LiBeSi (space group #194) by ML-r2SCAN → interband ε2 (1.25 eV) 6.6
AuSiSe₂ (space group #84) by ML-r²SCAN+rVV10 shifted to the HSE06 gap → onset of direct absorption at 1 per μm 2.65 eV
Nb₆AsSn (space group #65) by ML-r2SCAN (remark: probably metallic, and in good metals electrons carry most of the heat) → minimum lattice thermal conductivity 0.91 W/(m K)
Sr₉Ca₂Zn₂Cr₉Si₂₄ (space group #38) by ML-r2SCAN → absorption of a small sphere in water (400 to 700 nm) 12.3 μm²/μm³
Hf₂TiP₃ (space group #194), neutral V_P center by ML-r2SCAN → change of the net moment by a vacancy 0.004 μB
Ti₂Zn₂Ni₅P₃ (space group #115) by ML-r2SCAN → permittivity at 633 nm (ε2) 19.7
Hg₂SbPd₂N (space group #81) by ML-r2SCAN → longitudinal sound speed 3.16 km/s
Tl₄Ce₃NpSe₈ (space group #166) by ML-r²SCAN+rVV10 shifted to the HSE06 gap → refractive index at 589 nm (across c) 2.75
TeC₃O₉ (space group #9) by ML-r2SCAN → ionic permittivity 6.0
La₆TaN₈ (space group #225) by ML-r2SCAN → mean sound speed 3.25 km/s
NaCa₂ScO₄ (space group #65) by ML-r2SCAN → electron density of states mass 1.10 m_e
Ba2Cu5BiPt3O12 (space group I4/m) by ML-r2SCAN → volume 13.5 Å³/atom